orthorhombic Te2SO7 (010) contacted by cubic NdMg2 (100) by ML-r2SCAN+rVV10 with HSE06 band edges (remark: this method failed a lab check; 4f levels left out) → electron barrier 1.92 eV
Fm-3m NbC(100) on F-43m ZnTe(100) by ML-r2SCAN+rVV10 with HSE06 band edges (remark: this method failed a lab check) → electron barrier 1.37 eV
Fm-3m HfB12(111) on Pca21 ZrO2(100) by ML-r2SCAN+rVV10 with HSE06 band edges (remark: this method failed a lab check) → electron barrier 1.36 eV
trigonal MgI2 (0001) contacted by tetragonal Zr3Te (110) by ML-r2SCAN+rVV10 with HSE06 band edges (remark: this method failed a lab check) → electron barrier 0.44 eV
monoclinic CuNbO3 (110) contacted by cubic YB12 (100) by ML-r2SCAN+rVV10 with HSE06 band edges (remark: this method failed a lab check) → electron barrier 0.54 eV
cubic MgAl2O4 (110) contacted by tetragonal Mo2N (001) by ML-r2SCAN+rVV10 with HSE06 band edges (remark: this method failed a lab check) → electron barrier 3.01 eV
tetragonal Ba3In2O6 (001) contacted by cubic NdTe (100) by ML-r2SCAN+rVV10 with HSE06 band edges (remark: this method failed a lab check; 4f levels left out) → electron barrier -0.46 eV
tetragonal Cu2CdGeTe4 (110) contacted by cubic YZn (110) by ML-r2SCAN+rVV10 with HSE06 band edges (remark: this method failed a lab check) → electron barrier 0.13 eV
trigonal TiS2 (0001) contacted by hexagonal Ru (10-10) by ML-r2SCAN+rVV10 with HSE06 band edges (remark: this method failed a lab check) → electron barrier 0.20 eV
rhombohedral Bi2Se3 (0001) contacted by cubic PdCu3 (110) by ML-r2SCAN+rVV10 with HSE06 band edges (remark: this method failed a lab check) → electron barrier -0.72 eV
cubic LiF (100) contacted by orthorhombic Cr3C2 (101) by ML-r2SCAN+rVV10 with HSE06 band edges (remark: this method failed a lab check) → electron barrier 5.06 eV
rhombohedral BaTiF6 (11-20) contacted by cubic CuAu3 (111) by ML-r2SCAN+rVV10 with HSE06 band edges (remark: this method failed a lab check) → electron barrier 0.96 eV
monoclinic HfSe3 (001) contacted by orthorhombic Mo2C (101) by ML-r2SCAN+rVV10 with HSE06 band edges (remark: this method failed a lab check) → electron barrier 0.08 eV
tetragonal TaBO4 (100) contacted by hexagonal HfB2 (10-11) by ML-r2SCAN+rVV10 with HSE06 band edges (remark: this method failed a lab check) → electron barrier 1.15 eV
tetragonal AgGaSe2 (101) contacted by cubic Au (100) by ML-r2SCAN+rVV10 with HSE06 band edges (remark: this method failed a lab check) → electron barrier 0.51 eV
Pm-3m SrMg(110) on P63/mmc Al5C3N(0001) by ML-r2SCAN+rVV10 with HSE06 band edges (remark: this method failed a lab check) → electron barrier 0.36 eV
rhombohedral Ga2O3 (0001) contacted by cubic NdZn (110), fit 3 by ML-r2SCAN+rVV10 with HSE06 band edges (remark: this method failed a lab check; 4f levels left out) → electron barrier 0.32 eV
trigonal MgBr2 (0001) contacted by rhombohedral Sb (0001) by ML-r2SCAN+rVV10 with HSE06 band edges (remark: this method failed a lab check) → electron barrier 1.72 eV
Fm-3m HoAs(100) on C2/m As2Te3(001) by ML-r2SCAN+rVV10 with HSE06 band edges (remark: this method failed a lab check; 4f levels left out) → electron barrier 0.23 eV
tetragonal BaO2 (001) contacted by cubic YAg (100) by ML-r2SCAN+rVV10 with HSE06 band edges (remark: this method failed a lab check) → electron barrier 1.04 eV
Pm-3m BaMoO3(111) on P42/mnm MgSb2O6(101) by ML-r2SCAN+rVV10 with HSE06 band edges (remark: this method failed a lab check) → electron barrier -0.11 eV
P4/mbm Ta3B2(110) on Fm-3m K2Se(111) by ML-r2SCAN+rVV10 with HSE06 band edges (remark: this method failed a lab check) → electron barrier 0.05 eV
monoclinic ScTaO4 (010) contacted by orthorhombic Ag3Sn (100) by ML-r2SCAN+rVV10 with HSE06 band edges (remark: this method failed a lab check) → electron barrier 1.78 eV
hexagonal GaN (10-10) contacted by trigonal Ti2O (01-11) by ML-r2SCAN+rVV10 with HSE06 band edges (remark: this method failed a lab check) → electron barrier 0.76 eV
tetragonal PtS (101) contacted by hexagonal NbGe2 (0001) by ML-r2SCAN+rVV10 with HSE06 band edges (remark: this method failed a lab check) → electron barrier 0.75 eV
cubic CdS (110) contacted by cubic PrHg (110) by ML-r2SCAN+rVV10 with HSE06 band edges (remark: this method failed a lab check; 4f levels left out) → electron barrier -0.07 eV
monoclinic SrGeO3 (11-1) contacted by orthorhombic FeAl3Si2 (001) by ML-r2SCAN+rVV10 with HSE06 band edges (remark: this method failed a lab check) → electron barrier 0.40 eV
rhombohedral RbErS2 (0001) contacted by tetragonal Ti2N (110) by ML-r2SCAN+rVV10 with HSE06 band edges (remark: this method failed a lab check; 4f levels left out) → electron barrier 2.66 eV
cubic ZnAl2O4 (100) contacted by cubic VH2 (110) by ML-r2SCAN+rVV10 with HSE06 band edges (remark: this method failed a lab check) → electron barrier 2.36 eV
orthorhombic Si2CN4 (100) contacted by cubic MgAg (100) by ML-r2SCAN+rVV10 with HSE06 band edges (remark: this method failed a lab check) → electron barrier 2.54 eV
hexagonal MoS2 (0001) contacted by hexagonal Mo2GaC (0001) by ML-r2SCAN+rVV10 with HSE06 band edges (remark: this method failed a lab check) → electron barrier 0.58 eV
tetragonal AgAlSe2 (103) contacted by tetragonal MnPt (001) by ML-r2SCAN+rVV10 with HSE06 band edges (remark: this method failed a lab check) → electron barrier 0.99 eV